These notes report only estimates from a machine-learned model of what the named methods would give, not calculations or measurements. Some random noise has been added.

Going by estimated HSE06, the binding energy (drop in energy from two distant neutral defects to one neutral pair) for a vacancy left by a missing Al atom immediately neighbouring Te on the As sublattice in AlAs (F-43m) should be 2.8 eV.
This section concerns a dopant-vacancy complex of composition Be2TeV in silicon (remark: all defects neutral), whose total vacancy-dopant binding energy in estimated HSE06 is about 5.84 eV.
The entry for substitutional Si at the plane of contact between Hf5Si3 and Ge(001) (remark: an idealized interface) records the estimated r2SCAN solute segregation energy (energy with the dopant at its preferred interface site less that with it in the semiconductor) as -0.3 eV.
Evaluating the neutral-pair binding energy for the H interstitial and one Al atom in an interstitial position on neighbouring sites in quartz-type GeO2 with estimated HSE06 gives about 2.0 eV.
Our estimated r2SCAN+rVV10 estimate of the impurity-modified work of separation for an overlayer of Au(111) on Sr-ended orthorhombic perovskite-type SrHfO3(101) with 1.2e15 atoms/cm² of O at the buried interface (remark: this method failed a lab check: a work of adhesion's change between two substrates) is 1.36 J/m².
Question: For one B atom in an interstitial position next to the Fe_i defect in SiGe, ordered as zinc blende (the real alloy is random), what is the defect-pair binding energy (all species neutral, positive for attraction) in estimated HSE06? Answer: 2.7 eV.
The binding energy (energy released when two neutral defects form a neutral pair) that estimated HSE06 assigns to a defect pair in SiGe with interstitial Zr next to H substituting for Si is about 2.7 eV.
For the V_O defect paired with a single Br atom replacing O at nearest-neighbour distance in α-Al2O3 (remark: all defects neutral), the defect-defect binding energy expected from estimated HSE06 is 0.4 eV.
In the case of Ge (Fd-3m) with the In_Ge substitutional defect sitting right next to an extra Pt atom between lattice sites, the complex binding energy (sum of the two neutral formation energies minus that of the neutral pair) from estimated HSE06 is 1.0 eV.
The short answer is that the estimated r2SCAN segregation energy (dopant energy at the best interface site minus that inside the semiconductor) for an interface between Ti3Ga (relaxed from COD 1523233) and Si(111) containing the Bi-on-Si substitution (remark: an idealized interface) is about -1.2 eV.
Estimated pair binding strength (energy by which the neutral pair lies below its separate neutral constituents) for a single Hf interstitial and one Hf atom in an interstitial position side by side in Ge (Fd-3m) (estimated HSE06): 2.0 eV.
As for the nearest-neighbour pair of a single Te atom replacing O and a single Fe interstitial in Si2N2O, the association energy (energy released on pairing, with all species neutral) with estimated HSE06 comes out at 0.18 eV.
The cumulative binding energy that estimated HSE06 assigns to the vacancy-dopant cluster Bi2Ga2V in Ge (remark: all defects neutral) is about 4.5 eV.
For the defect binding energy (pair and separate parts all uncharged, positive means bound) of the 1NN complex of an interstitial Hf atom with Cl at an interstitial site in La2O3, estimated HSE06 yields 4.3 eV.
With exchange and correlation described by estimated HSE06, the defect-defect binding energy for a pair of adjacent defects in monoclinic HfO2 comprising interstitial Ni and one Hf atom in an interstitial position (remark: all defects neutral) is -0.55 eV.
